Surrogate-model predictions for materials that may not exist:

| Compound | Symmetry | Case | Method | Result |
|---|---|---|---|---|
| YGaO3 | I4mm | - | ML-r2SCAN | lattice contribution to the thermal conductivity at room temperature (directional average, single isotope per element, r2SCAN + BTE) 5.8 W/m·K |
| Ca4AlTl7S9 | Cmcm | temperature: 300 | ML-r2SCAN+rVV10 | lattice contribution to the thermal conductivity at room temperature (directional average, single isotope per element, r2SCAN + BTE) 0.57 W/m·K |
| C14H9ClN2O2 | P21 | T = 300 K | ML-r2SCAN | lattice thermal conductivity κ_pure of isotopically pure material 1.50 W/m·K |
| Ra3ScRhO6 | R-3c | T = 300 K | ML-r2SCAN | lattice thermal conductivity κ_pure of isotopically pure material 5.5 W/m·K |
| MgBeAl2Bi2Te2 | Cc | T = 300 K | ML-r2SCAN+rVV10 | lattice thermal conductivity κ_pure of isotopically pure material 11.2 W/m·K |
| Rb2BaUTe4 | P2/m | - | ML-r2SCAN+rVV10 | lattice contribution to the thermal conductivity at room temperature (directional average, single isotope per element, r2SCAN + BTE) 1.42 W/m·K |
| CaErO(BO3) | Pnma | at 300 K | ML-r2SCAN | lattice thermal conductivity κ_pure of isotopically pure material 4.2 W/m·K |
| Na2BeSiSe4 | I-4 | T = 300 K | ML-r2SCAN | lattice thermal conductivity κ_pure of isotopically pure material 1.00 W/m·K |
| Zn2TeSe | I-42d | T = 300 K | ML-r2SCAN | lattice thermal conductivity κ_pure of isotopically pure material 12.7 W/m·K |
| Ba4SeS3 | Cmmm | T = 300 K | ML-r2SCAN+rVV10 | lattice thermal conductivity κ_pure of isotopically pure material 5.0 W/m·K |
| CsRbAgBi | P21/m | at 300 K | ML-r2SCAN+rVV10 | lattice thermal conductivity κ_pure of isotopically pure material 0.49 W/m·K |
| Sc3RhO6 | R-3 | T = 300 K | ML-r2SCAN | lattice thermal conductivity κ_pure of isotopically pure material 16.7 W/m·K |